Output of a DFT surrogate for possibly hypothetical materials (not first-principles results):

Task: estimate the ML-r²SCAN result for Nb3Ru2Pd (P4/mmm).
Answer: real relative permittivity (n² − k²) at 633 nm -0.8

Task: estimate the ML-r²SCAN result for AuPd3YB (P6/mmm).
Answer: real relative permittivity (n² − k²) at 633 nm -4.9

Task: estimate the ML-r²SCAN result for CaAl5Cu2Si8Ru6 (Immm).
Answer: real relative permittivity (n² − k²) at 633 nm 11.0

Q: What does ML-r²SCAN give for Rh5PtCr6 (Immm)?
A: The real relative permittivity (n² − k²) at 633 nm is -5.3.

Task: estimate the ML-r²SCAN result for Mg16Al13 (Cm).
Answer: real relative permittivity (n² − k²) at 633 nm -35.6

Q: What does ML-r2SCAN+U give for Pb12Fe3CrSr4 (Im-3m)?
A: The real relative permittivity (n² − k²) at 633 nm is -8.2.

Task: estimate the ML-r²SCAN result for Pd2IrSr3 (Cmmm).
Answer: real relative permittivity (n² − k²) at 633 nm -6.2

Q: What does ML-r²SCAN give for MoCuLaSi2C (Pmmm)?
A: The real relative permittivity (n² − k²) at 633 nm is 5.9.